Calculated results with some random noise added

Task: estimate the approximate HSE06 result for Zr on the Hf sublattice and a single Hf vacancy side by side in HfO2 (space group Pca21) (remark: the host may rearrange around Zr_Hf–v_Hf(-1); Zr_Hf–v_Hf can rearrange into a lower defect; the host may rearrange around v_Hf(-1); v_Hf can rearrange into a lower defect).
Answer: defect-pair binding energy for Zr_Hf(0) + v_Hf(-1) → Zr_Hf–v_Hf(-1) 0.48 eV